# ML estimates for possibly hypothetical materials (not calculations)

C6H12N2O8S2 (space group P-1), C migration by the vacancy mechanism, charge: 2, path: the easiest by ML-HSE06 on a learned potential's paths → migration energy barrier 1.07 eV